This document contains no calculations or measurements, only machine-learned estimates of what each named method would give. Some random noise has been added.

The ML-estimated r2SCAN value of the interfacial dopant segregation energy for one Si atom in place of a host Ge atom in the interfacial region of HfRh/Ge(001) (remark: an idealized interface) is -0.01 eV.
The ML-estimated r2SCAN data give the bulk-to-interface transfer energy (dopant energy at the best interface site minus that in the semiconductor) for a substitutional C atom at the interface between Sr and Ge(001) (remark: an idealized interface) as -0.5 eV.
In the ML-estimated r2SCAN description of substitutional N on the Si site at the interface that Si(111) forms with Cu (remark: an idealized interface), the segregation energy (negative when the best interface site is more stable than a site inside the semiconductor) is -1.8 eV.
As for a single Hf interstitial at an interface site in the Ca5Si3/Ge(111) stack (remark: an idealized interface), the interface segregation energy with ML-estimated r2SCAN comes out at -0.84 eV.
The ML-estimated r2SCAN value of the segregation energy (best interface site versus semiconductor bulk, negative values favour pile-up) for the ErSi/Ge(001) interface with Zn on the Ge sublattice (remark: an idealized interface) is -1.1 eV.
We report the ML-estimated r2SCAN interface segregation energy for the Gd (hcp)/Si(001) heterointerface hosting a single Sn atom replacing Si (remark: an idealized interface) as about -0.4 eV.
Within the ML-estimated r2SCAN approximation, the interfacial segregation energy (energy at the preferred interface site, taking the semiconductor interior as zero) for one Ti atom in an interstitial position at the boundary between Si(001) and a film of Zr5Ge3 (remark: an idealized interface) takes the value about -3.0 eV.
The ML-estimated r2SCAN segregation energy per dopant atom for VPd3 on SiGe(001) with interstitial N at the interface (remark: an idealized interface) is -1.5 eV.
The ML-estimated r2SCAN result for the dopant segregation energy (best interface site relative to the semiconductor interior, negative if the interface is preferred) of Na at an interstitial site placed at the Lu-on-SiGe(001) interface (remark: an idealized interface) is -0.9 eV.
Entry for the Pt_i defect at the interface of Si(001) with an overlayer of Ca (remark: an idealized interface): ML-estimated r2SCAN bulk-to-interface transfer energy (dopant energy at the best interface site minus that in the semiconductor) = -3.50 eV.
In the ML-estimated r2SCAN description of one Sb atom in place of a host Si atom at the Si(001) face beneath a layer of Ir (remark: an idealized interface), the interface segregation energy is -0.9 eV.
Going by ML-estimated r2SCAN, the segregation energy (best interface site versus semiconductor bulk, negative values favour pile-up) for the amorphous Zr0.6Tm0.4O1.54N0.17/Si(001) interface with an interstitial Na atom (remark: an idealized interface; a learned potential made the glass) should be -4.0 eV.
